Estimates for ideal, clean interfaces

Q: What does ML-estimated r²SCAN+rVV10 give for cubic YPt3(100) on top of L12 CuAu3(111)?
A: The work of interfacial separation is 3 J m-2.

Task: estimate the ML-estimated r²SCAN+rVV10 result for P213 PtAl(111) on I4/mmm Y2BiO2(101).
Answer: work of interfacial separation 1.96 J m-2

Task: estimate the ML-estimated r²SCAN+rVV10 result for CaCu5-type ThIr5(10-10) on top of δ-Ni2Si(100).
Answer: work of interfacial separation 4.04 J m-2

Task: estimate the ML-estimated r²SCAN+rVV10 result for cubic zinc ferrite (111) on top of monoclinic manganese phosphorus trisulfide (001).
Answer: work of interfacial separation 0.42 J m-2

Q: What does ML-estimated r²SCAN+rVV10 give for P4/mbm RbAlF4(100) on P-3m1 BaMg2Bi2(10-11)?
A: The work of interfacial separation is 0.5 J m-2.

Q: What does ML-estimated r²SCAN+rVV10 give for Pn-3m SiC2N4(100) on Fm-3m Rb2PtCl6(110)?
A: The work of interfacial separation is 0.35 J m-2.

Task: estimate the ML-estimated r²SCAN+rVV10 result for CsCl-type SmRh(111) on top of tetragonal NaMgAs(101) (remark: this method failed a lab check: work of separation).
Answer: work of interfacial separation 1.46 J m-2

Task: estimate the ML-estimated r²SCAN+rVV10 result for tetragonal Nb5Se4(100) on top of rhombohedral gallium fluoride (10-14) (remark: this method failed a lab check: work of separation).
Answer: work of interfacial separation 1.13 J m-2

Q: What does ML-estimated r²SCAN+rVV10 give for hexagonal technetium(10-11) on top of anti-ThCr2Si2-type Gd2BiO2(103)?
A: The work of interfacial separation is 2.75 J m-2.

Task: estimate the ML-estimated r²SCAN+rVV10 result for I41md NbP(001) on R-3m AgScO2(01-12) (remark: this method failed a lab check: work of separation).
Answer: work of interfacial separation 2.93 J m-2

Q: What does ML-estimated r²SCAN+rVV10 give for WSi-terminated pentatungsten trisilicide (110) (W5Si3 type) covered by hafnium(0001) (remark: this method has passed no lab check, and failed one on pairs that react)?
A: The work of separation (WoS) is 4.4 J m-2.

Task: estimate the ML-estimated r²SCAN+rVV10 result for tetragonal Y2BiO2(001) on top of tetragonal TaMoN(001).
Answer: work of interfacial separation 1.72 J m-2

Task: estimate the ML-estimated r²SCAN+rVV10 result for tetragonal FeNi(101) on top of wurtz-stannite Cu2CdSiS4(010) (remark: this method failed a lab check: work of separation).
Answer: work of interfacial separation 1.29 J m-2

Task: estimate the ML-estimated r²SCAN+rVV10 result for I41md TaP(001) on Fm-3m VN(100).
Answer: work of interfacial separation 3.57 J m-2

Task: estimate the ML-estimated r²SCAN+rVV10 result for hexagonal ruthenium(0001) on top of cubic sodium selenide (111) (remark: this method failed a lab check: work of separation).
Answer: work of interfacial separation 0.76 J m-2

Task: estimate the ML-estimated r²SCAN+rVV10 result for cubic sodium chloride (100) on top of hexagonal molybdenum disulfide (0001).
Answer: work of interfacial separation 0.26 J m-2

Q: What does ML-estimated r²SCAN+rVV10 give for Fm-3m Au(110) on R-3m PdCoO2(0001)?
A: The work of interfacial separation is 3.24 J m-2.

Q: What does ML-estimated r²SCAN+rVV10 give for P63/mmc C(0001) on P-3m1 SrMg2Sb2(10-11) (remark: this method failed a lab check: work of separation)?
A: The work of interfacial separation is 0.25 J m-2.

Q: What does ML-estimated r²SCAN+rVV10 give for hexagonal zinc oxide (0001)A on top of cubic zirconia(111)?
A: The work of interfacial separation is 1.77 J m-2.

Q: What does ML-estimated r²SCAN+rVV10 give for hexagonal zirconium diboride (10-11) on top of tetragonal Ca4As2O(001) (remark: this method failed a lab check: work of separation)?
A: The work of interfacial separation is 1.81 J m-2.

Q: What does ML-estimated r²SCAN+rVV10 give for L12 HfIr3(100) on top of orthorhombic antimony trisulfide (101) (remark: this method failed a lab check: work of separation)?
A: The work of interfacial separation is 3.37 J m-2.

Task: estimate the ML-estimated r²SCAN+rVV10 result for orthorhombic Y3TaO7(100) on top of orthorhombic silver(III) oxide (010).
Answer: work of interfacial separation 1.78 J m-2

Q: What does ML-estimated r²SCAN+rVV10 give for Pm-3n Nb3Pt(100) on Fm-3m LaS(100)?
A: The work of interfacial separation is 2.18 J m-2.

Q: What does ML-estimated r²SCAN+rVV10 give for rhombohedral antimony(0001) on top of monoclinic ScAl3N4(010) [wurtzite (11-20)] (remark: this method failed a lab check: work of separation)?
A: The work of interfacial separation is 0.52 J m-2.